Surrogate-model predictions

ML-predicted r2SCAN run on monoclinic ZrO2, migration of the tin interstitial, doubly positive finished: migration barrier = 2.42 eV
ML-predicted r2SCAN run on diamond-cubic Si, migration of the rhenium interstitial, net charge 0 finished: migration barrier = 1.6 eV
ML-predicted HSE06 run on zincblende GaP, diffusion of phosphorus-site carbon via phosphorus vacancies, doubly positive finished: migration barrier = 2.47 eV
ML-predicted r2SCAN run on ZnS [F-43m], Re migration by the interstitial mechanism, zinc-blende, charge +3 finished: migration barrier = 1.41 eV
estimated r2SCAN run on θ-Al2O3, migration of the chromium interstitial, singly positive finished: migration barrier = 0.4 eV
surrogate r2SCAN run on tetragonal SrTiO3, migration of the zinc interstitial, triply positive finished: migration barrier = 1.69 eV
estimated r2SCAN run on fluorite-type CoSi2, diffusion of silicon-site silver via silicon vacancies finished: migration barrier = 1.88 eV
ML-predicted HSE06 run on Sc2O3 [Ia-3], Mn migration by the interstitial mechanism, bixbyite, charge +3 finished: migration barrier = 1.37 eV
surrogate HSE06 run on diamond-cubic C, diffusion of carbon-site silicon via carbon vacancies, net charge 0 finished: migration barrier = 8.2 eV
ML-predicted r2SCAN run on garnet Y3Al5O12, migration of the tungsten interstitial, net charge 0 finished: migration barrier = 1.26 eV
ML-r2SCAN run on zincblende BAs, diffusion of boron-site beryllium via boron vacancies, doubly negative finished: migration barrier = 3.34 eV
ML-predicted r2SCAN run on fluorite-type CaF2, migration of the arsenic interstitial, singly negative finished: migration barrier = 0.75 eV
ML-estimated r2SCAN run on zincblende ZnSe, migration of the chromium interstitial, doubly positive finished: migration barrier = 0.78 eV
surrogate r2SCAN run on rocksalt TaC, diffusion of carbon-site lithium via carbon vacancies finished: migration barrier = 3.58 eV
ML-r2SCAN run on zincblende GaSb, diffusion of gallium-site silver via gallium vacancies, singly positive finished: migration barrier = 1.41 eV
ML-predicted r2SCAN run on polar orthorhombic HfO2, diffusion of oxygen-site nitrogen via oxygen vacancies, singly negative finished: migration barrier = 2.83 eV
ML-predicted r2SCAN run on TiN [Fm-3m], Zn migration by the vacancy mechanism, rock-salt, on N's site, paired with a vacancy of N finished: migration barrier = 3.45 eV
ML-HSE06 run on β-Si3N4, migration of the strontium interstitial, doubly positive finished: migration barrier = 0.19 eV
estimated HSE06 run on Ge [Fd-3m], C migration by the interstitial mechanism, diamond-cubic, charge +2 finished: migration barrier = 0.78 eV
ML-estimated HSE06 run on 3C-SiC, diffusion of silicon-site cobalt via silicon vacancies, singly positive finished: migration barrier = 5.92 eV
estimated r2SCAN run on zincblende GaAs, migration of the iodine interstitial, triply positive finished: migration barrier = 1.66 eV
ML-estimated r2SCAN run on ZnTe [F-43m], Ga migration by the interstitial mechanism, zinc-blende, charge +3 finished: migration barrier = 1.02 eV
ML-predicted r2SCAN run on rutile GeO2, migration of the tellurium interstitial, doubly positive finished: migration barrier = 1.28 eV
ML-estimated r2SCAN run on rhombohedral LiTaO3, migration of the niobium interstitial, doubly positive finished: migration barrier = 2.33 eV
ML-estimated r2SCAN run on fcc Al, diffusion of aluminum-site barium via aluminum vacancies finished: migration barrier = 1.68 eV
ML-r2SCAN run on β-Ga2O3, migration of the palladium interstitial, doubly positive finished: migration barrier = 0.79 eV
ML-HSE06 run on rutile SnO2, migration of the niobium interstitial, doubly positive finished: migration barrier = 1.44 eV
ML-r2SCAN run on α-quartz SiO2, migration of the palladium interstitial, doubly positive finished: migration barrier = 0.46 eV
ML-predicted r2SCAN run on bixbyite Y2O3, diffusion of yttrium-site titanium via yttrium vacancies, triply negative finished: migration barrier = 2.65 eV
ML-estimated r2SCAN run on ordered crystalline InGaZnO4, migration of the hydrogen interstitial, singly negative finished: migration barrier = 0.84 eV
surrogate HSE06 run on zincblende InP, migration of the argon interstitial, doubly positive finished: migration barrier = 1.49 eV
ML-estimated HSE06 run on bixbyite In2O3, migration of the carbon interstitial, net charge +4 finished: migration barrier = 1.81 eV